# Predictions of a model fitted to DFT for real and hypothetical materials

With ML-r2SCANh, we obtain for Sr₄ZnNiSeSO₁₂ in I4/mcm, #140 an electronic permittivity of 3.55.

With ML-r2SCAN, we obtain for Si₂O(PO₄)₂ in C2/m, #12 an electronic permittivity of 2.47.

Calculations on NiHfN2 in P3m1 with ML-r2SCAN yield an electronic permittivity by r2SCAN of 10.7.

With ML-HSE06, we obtain for BaCu₂ZrS₄ in I222, #23 an electronic permittivity of 5.55.

With ML-r2SCAN, we obtain for paraelectric hexagonal YGaO₃ an electronic permittivity by r2SCAN of 3.88.

With ML-HSE06, on the structure from r2SCAN+rVV10, we obtain for Ba(OH)I·4H2O in P-1 an electronic permittivity in HSE06 of 2.67.

Calculations on KFe(SeO₄)₂ in C2/m, #12 with ML-r2SCAN+U and HSE06 yield an electronic permittivity of 2.95.

Calculations on Al₆AgAuC₈N₆ in C2/c, #15 with ML-r2SCAN and HSE06 yield an electronic permittivity of 4.35.